Formula  Space group  Case  Functional  Remark  min(ET − EV, EC − ET) for the deepest defect level [eV]
Ba2Si5N8  Pmn2_1  F_i  ML-r2SCAN, against HSE06's band edges  -  1.30
Sr4Ti3O10  I4/mmm  Ir_Ti  ML-r2SCAN, against HSE06's band edges  -  1.45
Zn12Sn5Ge7N24  P1  B_Ge  ML-r2SCAN+rVV10, against HSE06's band edges  -  0.460
AlSbO4  P2/c  H_i  ML-r2SCAN, against HSE06's band edges  -  0.467
NaDyMgSe3  P21/c  Zn on Se's site  ML-r2SCAN, against HSE06's band edges  4f levels left out  1.04
Al14As3P11  P3  Si on P's site  ML-r2SCAN+rVV10, against HSE06's band edges  -  0.63
MgTe  P6_3/mmc  H_i  ML-r2SCAN, against HSE06's band edges  -  0.365
Ag3Mg2In3S8  R-3m  Cu_In  ML-r2SCAN+rVV10, against HSE06's band edges  -  0.421
SrClF  P4/nmm  interstitial H  ML-r2SCAN+rVV10, against HSE06's band edges  -  2.90
K2USnO6  Fm-3m  interstitial H  ML-r2SCAN, against HSE06's band edges  -  0.91
NaInSi2P4  I-4  B_Si  ML-r2SCAN, against HSE06's band edges  -  0.51
SiSeS  P21/c  Sb on Se's site  ML-r2SCAN+rVV10, against HSE06's band edges  -  1.43
SiTeS  P2_1/c  Co_i  ML-r2SCAN+rVV10, against HSE06's band edges  -  1.07
Mg3Be4Te7  C2  W on Be's site  ML-r2SCAN, against HSE06's band edges  -  1.13
Sc2Te3  Fddd  O_i  ML-r2SCAN+rVV10, against HSE06's band edges  -  0.171
Cs2Rb2PdTe2Cl2  Cmmm  Ni_i  ML-r2SCAN+rVV10, against HSE06's band edges  -  0.428